Machine-learning estimates for materials that may not exist (not first-principles results).

[ML-r²SCAN] Hg2SiF6 (P321, trigonal): G = 9.2 GPa
[ML-r²SCAN] BaSrMgSbP (P21, monoclinic): predicted Eg = 1.24 eV
[ML-r²SCAN] amorphous Si21.6Al15Y5O29.2N29.2 (remark: a learned potential made the glass): εs = 9.6
[ML-r2SCAN with HSE06 band edges] NASICON-type RbSn2(PO4)3, thulium dopant on a tin site, in the growth limit that most favours this defect (remark: further charges may be stable): midgap formation energy = 1.12 eV
[ML-HSE06 on a learned potential's paths] ordered In0.25Al0.75Sb (P-43m, cubic), aluminum vacancy (V_Al) diffusion, ion charge: 3, path: the easiest: E_mig = 1.77 eV
[ML-HSE06] C7H7N3O2 (Pc, monoclinic): predicted Eg = 3.48 eV
[ML-BEEF-vdW, on RPBE's structures] (110) Ru7Mo surface (Im-3m, cubic): N adsorption energy (BEEF-vdW) = -1.12 eV
[ML-r2SCAN with HSE06 band edges] benitoite-type BaSi4O9, arsenic dopant on a silicon site (remark: further charges may be stable): E(0/+) - E_VBM = 3.64 eV
[ML-HSE06] BaVF4 (Cmmm): high-frequency dielectric constant = 2.30
[ML-r2SCAN+rVV10 with HSE06 band edges] Os4SeS7 (R3), Br on S's site (remark: further charges may be stable): E(0/+) - E_VBM = 1.21 eV
[ML-HSE06] (10-12) CaCd2P2 surface (P-3m1, trigonal), from the bulk band edges: valence band maximum below the vacuum level = 4.40 eV
[an ML model of a dielectric-dependent hybrid + spin-orbit coupling] β-Al0.25In0.25Ga1.5O3/β-AlGaO3 interface, strained to β-Al0.25Ga1.75O3 (001) (remark: this method failed a lab check): conduction-band edge of β-AlGaO3 above that of β-Al0.25In0.25Ga1.5O3 = 0.93 eV